# Approximate values from a learned model for real and hypothetical materials (not simulated directly)

crystal & symmetry & system & theory & remark & result \\
\hline
ZnNiP2Se6 & P21 & (130) surface & ML-r2SCAN+rVV10 & - & surface energy 0.4 J/m² \\
amorphous Zr$_{51}$Ba$_{16}$Se$_{33}$ (at.%) & - & - & ML-r2SCAN meta-GGA & a learned potential made the glass & static dielectric constant 17 \\